A fitted model's guesses for known or invented materials (not first-principles results).

film of Pt5Se4 (001) on dicalcium germanide (100) / ML-r2SCAN+rVV10 with HSE06 band edges (remark: this method failed a lab check) / electron barrier 0.73 eV
film of CuAl (001) on lanthanum oxychloride (001) / ML-r2SCAN+rVV10 with HSE06 band edges (remark: this method failed a lab check) / electron barrier 1.42 eV
Im-3m V(110) on C2/m Ga2O3(100) / ML-r2SCAN+rVV10 with HSE06 band edges (remark: this method failed a lab check) / electron barrier -0.01 eV
P42/mnm IrO2(100) on Fd-3m La2Hf2O7(110) / ML-r2SCAN+rVV10 with HSE06 band edges (remark: this method failed a lab check) / electron barrier 3.64 eV